Predictions of a model fitted to DFT for materials that may not exist.

Within ML-RPBE, the (2 0 1) facet of Au6Pt4Pd3Cu6 (Cmmm) is found to have an adsorption energy of atomic oxygen at the GGA-RPBE level of 1.4 eV.

The (11-20) facet of TcPd2Si3 (P6322) was studied in an ML model of the study of adsorption in HSE06+D4 (starting from r²SCAN's structures), where its ΔE_F* (HSE06+D4) equals -1.3 eV.

The (11-20) facet of Co3Fe4 (R-3m) was studied in ML-RPBE, where its adsorption energy of atomic sulfur at the GGA-RPBE level equals -2.1 eV.

Within ML-RPBE, the (0 2 1) facet of Bi2Zr (Cmcm) is found to have an adsorption energy of atomic nitrogen at the GGA-RPBE level of -0.7 eV.

The (0 0 1) facet of Co3Sc2Si7B2 (Amm2) was studied in ML-DFT-r2SCAN, where its E_ad of O using r²SCAN equals -1.1 eV.

Within ML-RPBE, the (1 1 3) facet of Ga2HgPt6Mg3 (P4/mmm) is found to have an adsorption energy of atomic chlorine at the GGA-RPBE level of -1.0 eV.

The (2-1-12) facet of CaSbAsO6 (P-31c) was studied in an ML model of the study of adsorption in HSE06 (starting from r²SCAN's structures), where its adsorption energy E_ads of H2O calculated with the HSE06 hybrid functional equals -1.1 eV.

Within an ML model of the study of adsorption in HSE06 (starting from r²SCAN's structures), the (2 0 1) facet of ZrU3Si5PdPt6 (C222) is found to have a HSE06 adsorption energy of H of -0.6 eV.

Within an ML model of the study of adsorption in HSE06 (starting from r²SCAN's structures), the (10-10) facet of IrAu (P-6m2) is found to have a HSE06 adsorption energy of H of -0.6 eV.

Within ML-DFT-r2SCAN, the (0001) surface of Ti3V3C5 (P63/mmc) is found to have a ΔE_NH3* (r2SCAN) of -1.5 eV.

The (30-31) surface of Ti3Se3Sb (P63/m) was studied in ML-DFT-r2SCAN, where its E_ad of N using r²SCAN equals -1.3 eV.

Within an ML model of the study of adsorption in HSE06+D4 (starting from r²SCAN+rVV10's structures), the (201) surface of Ca2Ag5Al5 (Pmmm) is found to have a ΔE_S* (HSE06+D4) of -2.4 eV.

Within an ML model of the study of adsorption in HSE06+D4 (starting from r²SCAN's structures), the (001) surface of Pd13Al2Te5 (I4/m) is found to have a ΔE_O* (HSE06+D4) of 2.2 eV.

Within ML-RPBE, the (1 1 3) facet of BePt4Ta (P4/nmm) is found to have an adsorption energy of atomic hydrogen at the GGA-RPBE level of -0.4 eV.

The (0 1 0) facet of AlMgAgSe3 (Cm) was studied in an ML model of the study of adsorption in HSE06+D4 (starting from r²SCAN's structures), where its ΔE_F* (HSE06+D4) equals -0.2 eV.

The (1 1 2) facet of Pb3Rh8Ni3GaLa9 (P-4m2) was studied in an ML model of the study of adsorption in HSE06 (starting from r²SCAN's structures), where its HSE06 adsorption energy of H equals -0.9 eV.